According to ML-r²SCAN, ZrRu6Ga6 (space group #71) has a predicted band gap of 0.0 eV.
According to ML-HSE06 + SOC, In0.1875Al0.75Ga0.0625N/AlN on In0.1875Al0.8125N(10−10) (remark: this method failed a lab check) has a barrier height for holes going from In0.1875Al0.75Ga0.0625N to AlN of 0.4 eV.